Estimates, from a fitted model

# ML-estimated C_44 [GPa]; ML-estimated formation enthalpy [eV/atom]
Ti0.12V0.88 | 38.7 -0.04
NbTiAu (Im-3m) | 64 -0.29
NaAgWO4 | 17.8 -1.8
Pd(BCl4)Cl | 5.7 -0.9
Li24Pt136 (Fd-3m, no. 227) | 95 -0.19
Tl1.9Zn0.1O3 (Ia-3, no. 206) | 39.8 -0.9
CsC3 | 2.86 0.11